According to ML-r2SCAN+rVV10 with HSE06 band edges, the MoSi₂ (110)–monolayer Bi₂Se₃ interface (remark: this method failed a lab check) has a Schottky barrier height for electrons of -0.78 eV.

According to ML-r2SCAN+rVV10 with HSE06 band edges, the Zn (10-10)–monolayer MoS₂ interface (remark: this method failed a lab check) has a Schottky barrier height for electrons of 0.47 eV.

According to ML-r2SCAN+rVV10 with HSE06 band edges, monolayer InSe on Pd(100) (remark: this method failed a lab check) has a Schottky barrier height for electrons of 0.65 eV.

According to ML-r2SCAN+rVV10 with HSE06 band edges, the Ag (100)–monolayer PdS₂ interface (remark: this method failed a lab check) has a Schottky barrier height for electrons of 0.45 eV.

According to ML-r2SCAN+rVV10 with HSE06 band edges, monolayer PtS2 on TaSe2 (remark: this method failed a lab check) has a Schottky barrier height for electrons of 1.30 eV.

According to ML-r2SCAN+rVV10 with HSE06 band edges, the In (101)–monolayer h-BN interface (remark: this method failed a lab check) has a Schottky barrier height for electrons of 2.52 eV.

According to ML-r2SCAN+rVV10 with HSE06 band edges, the Ru (0001)–monolayer Sb₂Te₃ interface (remark: this method failed a lab check) has a Schottky barrier height for electrons of -0.26 eV.

At the ML-r2SCAN+rVV10 with HSE06 band edges level, the Pb (100)–monolayer Bi₂Se₃ interface (remark: this method failed a lab check) shows a Schottky barrier height for electrons of -0.82 eV.

According to ML-r2SCAN+rVV10 with HSE06 band edges, the ZrC (100)–monolayer α-In₂Se₃ (octahedral In down) interface (remark: this method failed a lab check) has a Schottky barrier height for electrons of -0.51 eV.

According to ML-r2SCAN+rVV10 with HSE06 band edges, the NbS₂–monolayer WSi₂N₄ interface (remark: this method failed a lab check) has a Schottky barrier height for electrons of 2.39 eV.

At the ML-r2SCAN+rVV10 with HSE06 band edges level, the PdTe₂–monolayer HfS₂ interface (remark: this method failed a lab check) shows a Schottky barrier height for electrons of 0.29 eV.

According to ML-r2SCAN+rVV10 with HSE06 band edges, the Sn (101)–monolayer MoSSe (Se side down) interface (remark: this method failed a lab check) has a Schottky barrier height for electrons of 0.88 eV.